Task: estimate the ML-r2SCAN+rVV10 result for GeSb2S4 in R3m.
Answer: hole effective mass 0.38 m0

Q: What does ML-r2SCAN meta-GGA give for argyrodite-type Ag7TaS6 in Pc?
A: The hole effective mass is 2.03 m0.

Task: estimate the ML-r2SCAN meta-GGA result for HfGe2O6 in C2/c.
Answer: hole effective mass 3.8 m0

Task: estimate the ML-r2SCAN meta-GGA result for KLiBi2O4 in Cmcm.
Answer: hole effective mass 1.87 m0

Task: estimate the ML-r2SCAN meta-GGA result for NaLiMgAlBTe5 in C2221.
Answer: hole effective mass 0.98 m0

Task: estimate the ML-r2SCAN meta-GGA result for Cs2BaCaH6 in Fm-3m.
Answer: hole effective mass 0.91 m0

Task: estimate the ML-r2SCAN meta-GGA result for BaRa2Sc2TcIrO11 in P63mc.
Answer: hole effective mass 5.9 m0

Task: estimate the ML-r2SCAN+rVV10 result for MoO3·H2O in P-1.
Answer: hole effective mass 5.0 m0

Q: What does ML-r2SCAN+rVV10 give for Cs2KYCl6 in P21/c?
A: The hole effective mass is 12.2 m0.

Task: estimate the ML-r2SCAN+rVV10 result for C20H12B2I2 in P21/c.
Answer: hole effective mass 4.2 m0

Q: What does ML-r2SCAN+rVV10 give for LiPaSnS4 in Imma?
A: The hole effective mass is 0.94 m0.

Task: estimate the ML-r2SCAN+U result for NaCdWF8 in I-4.
Answer: hole effective mass 19.1 m0

Task: estimate the ML-r2SCAN+rVV10 result for Cs2Cd3ReNCl12 in I4.
Answer: hole effective mass 6.9 m0

Task: estimate the ML-r2SCAN meta-GGA result for Tl3As2F9 in P-3m1.
Answer: hole effective mass 1.35 m0

Q: What does ML-r2SCAN+rVV10 give for Ca4AsBr5 in C2/m?
A: The hole effective mass is 0.89 m0.

Q: What does ML-r2SCAN meta-GGA give for La2NiGeO6 in R-3?
A: The hole effective mass is 1.75 m0.